Surrogate-model predictions for known or invented materials.

## monoclinic tungsten trioxide-type WO3 (010) covered by Sn (100)
ML-r²SCAN+rVV10 results
remark: this method failed a lab check
work of separation: 0.53 J/m²

## ζ-Fe2N-type W2C (101) covered by Re (0001)
ML-r²SCAN+rVV10 results
remark: this method failed a lab check
work of separation: 4.80 J/m²

## Au(111) on Ti5Si3(10−10) (Mn5Si3 structure)
ML-r²SCAN+rVV10 results
remark: this method failed a lab check
work of separation: 3.17 J/m²

## thortveitite-type Y2Si2O7 (111) covered by Cu3Au (111)
ML-r²SCAN+rVV10 results
remark: this method failed a lab check
work of separation: 0.79 J/m²

## TiN(001) on YSi(111) (CrB structure)
ML-r²SCAN+rVV10 results
remark: this method failed a lab check
work of separation: 1.41 J/m²

## HfO2 (210) (polar orthorhombic hafnia type) covered by CuPd (110)
ML-r²SCAN+rVV10 results
remark: this method failed a lab check
work of separation: 1.43 J/m²

## Ir(001) on SrVO3(110) (cubic perovskite structure)
ML-r²SCAN+rVV10 results
remark: this method failed a lab check
work of separation: 1.80 J/m²

## orthorhombic perovskite-type LaGaO3 (120) covered by Ni (001)
ML-r²SCAN+rVV10 results
remark: this method failed a lab check
work of separation: 1.74 J/m²

## anti-CdI2-type Ta2C (0001) covered by Pt (001)
ML-r²SCAN+rVV10 results
remark: this method failed a lab check
work of separation: 6.35 J/m²

## B-terminated aluminium diboride-type HfB2 (0001) covered by Cu (111)
ML-r²SCAN+rVV10 results
remark: this method failed a lab check
work of separation: 4.08 J/m²

## CuAu(101) on Zr-ended SrZrO3(101) (orthorhombic perovskite structure)
ML-r²SCAN+rVV10 results
remark: this method failed a lab check
work of separation: 1.15 J/m²

## ZrO2 (001) (baddeleyite type) covered by Be (0001)
ML-r²SCAN+rVV10 results
remark: this method failed a lab check
work of separation: 1.31 J/m²

## Si-terminated X1 oxyorthosilicate-type La2SiO5 (010) covered by Ga (010)
ML-r²SCAN+rVV10 results
remark: this method failed a lab check
work of separation: 0.80 J/m²

## C40-type TaSi2 (10−11) covered by Ni (001)
ML-r²SCAN+rVV10 results
remark: this method failed a lab check
work of separation: 4.45 J/m²

## GeO2 (100) (rutile type) covered by Pd (111)
ML-r²SCAN+rVV10 results
remark: this method failed a lab check
work of separation: 0.70 J/m²

## B-terminated CuAl2-type W2B (001) covered by CuAu (101)
ML-r²SCAN+rVV10 results
remark: this method failed a lab check
work of separation: 2.93 J/m²